Estimates for ideal, clean interfaces

Calculations on Na(110) on Nb2C(01−11) (anti-CdI2 structure) with surrogate r²SCAN+rVV10 (remark: this method has passed no lab check, and failed one on pairs that react) yield a work of separation of 1.24 J/m². With surrogate r²SCAN+rVV10, we obtain for Fm-3m RbBr(100) on Pna21 BeSiN2(010) a work of separation of 0.65 J/m².